Learned estimates of DFT results for known or invented materials.

When Sc₃Rh₃Ga₈ (Immm) is calculated with ML-r2SCAN, the resistivity at 300 K is 67 μΩ cm.
When Fm-3m Li3Sb(110) on Pnnm In4Te3(010) is calculated with ML-r2SCAN+rVV10 with HSE06 band edges, the valence offset (film less substrate) is 0.16 eV.
When a ZnS₀.₃₇₅Se₀.₂₅Te₀.₃₇₅/GaPSb (Sb content 50%) heterostructure (substrate: InP(110)) is calculated with ML-HSE06 with spin–orbit coupling (remark: this method failed a lab check), the electron barrier from the first layer into the second is 0.04 eV.
We ran ML-r2SCAN+rVV10 with HSE06 band edges on Pm-3m RbAu(100) on F-43m GaAs(110) and found that its valence offset (film less substrate) is -0.12 eV.